Surrogate-model predictions

Compound; Symmetry; Case; Theory; Binding energy (Fermi level at the host's own trapped hole's level) [eV]
HfO2; Pca21; V_O-Ni_i complex; ML-estimated HSE06; -1.55